Machine-learning estimates, not calculations

- wurtzite GaN in P63mc, F on N's site next to interstitial Na: ML-HSE06 binding energy, neutral complex from neutral partners 0.44 eV
- β-Si3N4, Fe on the Si site next to a N_i interstitial: estimated HSE06 binding energy of the -5 complex -1.66 eV
- m-ZrO2, H interstitial immediately neighbouring As substituting for O: estimated HSE06 binding energy (positive if they attract) (As_O(-1) + H_i(-1) → As_O–H_i(-2)) 0.12 eV
- β-Ga2O3, interstitial Ga next to interstitial O: ML-HSE06 (remark: shallow levels aren't counted) +3/+1 charge-state transition energy above the VBM 1.72 eV
- monoclinic HfO2, P_Hf substitution next to scandium substituting for hafnium: ML-estimated HSE06 energy gain upon P_Hf(+1) + Sc_Hf(0) → P_Hf–Sc_Hf(+1) 0.47 eV
- low quartz (SiO2), 1NN complex of Be on the Si sublattice with an extra Cr atom between lattice sites: ML-estimated HSE06 pair binding energy (Be_Si(-2) + Cr_i(+1) → Be_Si–Cr_i(-1)) 3.34 eV
- HfZrO4, mobile interstitial Ta in charge state +3, ordered ferroelectric: ML-predicted r2SCAN migration barrier 2.37 eV
- rock-salt TiN, Ru_N-V_N pair: ML-predicted r2SCAN long-range migration barrier 3.78 eV
- YF3 in Pnma, Co interstitial in charge state +3, orthorhombic: estimated r2SCAN long-range migration barrier 2.04 eV
- cubic Y2O3, Ta at a site normally held by Y as a nearest neighbour of the V_O defect: estimated HSE06 reaction energy gain for Ta_Y(0) + v_O(-1) → Ta_Y–v_O(-1) 0.84 eV
- alpha-Al2O3 in R-3c, Sn on the Al sublattice immediately neighbouring interstitial Na: estimated HSE06 energy released by the reaction Sn_Al(-1) + Na_i(-1) → Sn_Al–Na_i(-2) 1.19 eV
- zinc-blende SiGe in F-43m, nearest-neighbour configuration of the Mg-on-Si substitution and C substituting for Ge, an ordered alloy: ML-HSE06 (remark: shallow levels aren't counted) ε(-1/-2) referenced to the valence band edge 0.4 eV
- zinc-blende InP, nearest-neighbor pair of substitutional gallium on the indium sublattice and a B_In substitution: ML-predicted HSE06 binding energy in the neutral charge state -0.08 eV
- bulk 2H-MoS2, chlorine interstitial beside a F_S substitution: estimated HSE06 (remark: shallow levels aren't counted) (0/-1) level measured from the valence band maximum 1.24 eV
- MgO, interstitial As in the +1 charge state, rock-salt: ML-predicted r2SCAN rate-limiting migration barrier 1.08 eV
- hafnon, HfSiO4, Sr_Hf-V_Hf complex: ML-estimated HSE06 neutral complex dissociation energy 1.96 eV